Machine-learning estimates:

Calculations on Co3Pt4Zn (P4/mmm, #123) with ML-r²SCAN yield a minimum unscreened plasma energy over polarizations of 5.6 eV.
Calculations on Ba4Bi5Rh2 (P2/m, #10) with ML-r²SCAN yield a minimum unscreened plasma energy over polarizations of 2.1 eV.
Calculations on La6IrPd2W (P2) with ML-r²SCAN yield a minimum unscreened plasma energy over polarizations of 1.7 eV.
Calculations on Ga11Pt16Sc12Zr3 (I-42m, #121) with ML-r²SCAN yield a minimum unscreened plasma energy over polarizations of 1.1 eV.
With ML-r²SCAN, we obtain for Au6Ge2Sb (C2/m, #12) a minimum unscreened plasma energy over polarizations of 5.8 eV.
With ML-r²SCAN, we obtain for Pd2Pt7SrTa2 (R-3m, #166) a minimum unscreened plasma energy over polarizations of 2.1 eV.
Calculations on Ge4IrNi2 (R-3m, #166) with ML-r²SCAN yield a minimum unscreened plasma energy over polarizations of 4.0 eV.
With ML-r²SCAN, we obtain for Au4LaPt (R3m, #160) a minimum unscreened plasma energy over polarizations of 3.6 eV.
With ML-r²SCAN+rVV10, we obtain for CuPdRh6 (P1, #1) a minimum unscreened plasma energy over polarizations of 3.8 eV.
Calculations on Ag2Ge2Sm (I4/mmm, #139) with ML-r²SCAN yield a minimum unscreened plasma energy over polarizations of 4.0 eV.
Calculations on Al2PdY (Cmcm, #63) with ML-r²SCAN yield a minimum unscreened plasma energy over polarizations of 3.4 eV.
Calculations on CLa2OSr (I4/mmm, #139) with ML-r²SCAN+rVV10 yield a minimum unscreened plasma energy over polarizations of 2.8 eV.
Calculations on BCa2Pd2Rh4 (P4/mmm, #123) with ML-r²SCAN yield a minimum unscreened plasma energy over polarizations of 4.2 eV.
Calculations on MnTe3 (Cmcm, #63) with ML-r²SCAN+rVV10 yield a minimum unscreened plasma energy over polarizations of 1.6 eV.
Calculations on Al5Pd6Sc (Cmmm, #65) with ML-r²SCAN yield a minimum unscreened plasma energy over polarizations of 4.9 eV.
With ML-r²SCAN, we obtain for Co4CuLa2Sn3 (P-4m2, #115) a minimum unscreened plasma energy over polarizations of 1.6 eV.